Output of a DFT surrogate for real and hypothetical materials (not first-principles results)

ML-r²SCAN+rVV10 with HSE06 band edges predicts that Cmcm InBr(110) on Fm-3m ThO2(110) has a valence band lineup (film measured from the substrate) of 2.93 eV.
ML-r²SCAN+rVV10 with HSE06 band edges gives trigonal PtS2(0001) grown on cubic SiC2N4(111) a valence band lineup (film measured from the substrate) of 0.81 eV.
ML-r²SCAN+rVV10 with HSE06 band edges predicts that orthorhombic AlInN2(010) [wurtzite (10-10)] grown on tetragonal PbTiO3(100) has a valence band lineup (film measured from the substrate) of 0.19 eV.
ML-r²SCAN+rVV10 with HSE06 band edges gives R-3m LiCoO2(10-14) on Pnma NdGaO3(001) (remark: 4f levels left out) a valence band lineup (film measured from the substrate) of 1.32 eV.
ML-r²SCAN+rVV10 with HSE06 band edges predicts that SiO2(100) (I-42d) grown on trigonal SnS2(0001) has a valence band lineup (film measured from the substrate) of -2.65 eV.
ML-r²SCAN+rVV10 with HSE06 band edges gives rhombohedral ZnPtF6(01-12) grown on cubic CsH(100) a valence band lineup (film measured from the substrate) of -3.45 eV.
ML-r²SCAN+rVV10 with HSE06 band edges predicts that fluorite CaF2(111) grown on cubic Mg2Sn(111) has a valence band lineup (film measured from the substrate) of -7.25 eV.
ML-r²SCAN+rVV10 with HSE06 band edges gives cubic Si(100) grown on rhombohedral CaCN2(01-12) a valence band lineup (film measured from the substrate) of 2.54 eV.
ML-r²SCAN+rVV10 with HSE06 band edges predicts that orthorhombic BaCu2Se2(001) grown on double perovskite Ca3WO6(010) has a valence band lineup (film measured from the substrate) of 3.10 eV.
ML-r²SCAN+rVV10 with HSE06 band edges predicts that P-3m1 Li2CeN2(0001) on P-3m1 HfS2(0001) has a valence band lineup (film measured from the substrate) of 1.06 eV.
ML-r²SCAN+rVV10 with HSE06 band edges gives cubic RbI(100) grown on orthorhombic ScAlO3(001) a valence band lineup (film measured from the substrate) of 0.57 eV.
ML-r²SCAN+rVV10 with HSE06 band edges gives cubic SiGe(110) grown on orthorhombic Si2CN4(100) a valence band lineup (film measured from the substrate) of 2.43 eV.
ML-r²SCAN+rVV10 with HSE06 band edges gives P4/nmm LaOBr(001) on Pmn21 Te2SO7(010) a valence band lineup (film measured from the substrate) of 1.98 eV.
ML-r²SCAN+rVV10 with HSE06 band edges predicts that tetragonal Sr4P2O(001) grown on wurtz-stannite AgCd2GaS4(100) has a valence band lineup (film measured from the substrate) of 1.04 eV.
ML-r²SCAN+rVV10 with HSE06 band edges gives orthorhombic RuGa2(010) grown on tetragonal CuInSe2(110) a valence band lineup (film measured from the substrate) of 0.97 eV.
ML-r²SCAN+rVV10 with HSE06 band edges gives Imma Ca3GeO(121) on Pm-3m SrTiO3(110) a valence band lineup (film measured from the substrate) of 3.61 eV.